At the ML-DFT-r2SCAN level, LaVOTh2 (C2/m) shows a states at Fermi level of 0.78 per eV per atom.
According to ML-DFT-r2SCAN, BiCuO(AsO4) (P-1) has a net moment of 0.000 μB/atom.